Task: estimate the ML-r²SCAN shifted to the HSE06 gap result for monoclinic FeNa2ClO6 (space group #14).
Answer: refractive index at 589 nm 1.99

Q: What does ML-r²SCAN shifted to the HSE06 gap give for rhombohedral CrY6O12 (space group #148)?
A: The refractive index at 589 nm is 2.90.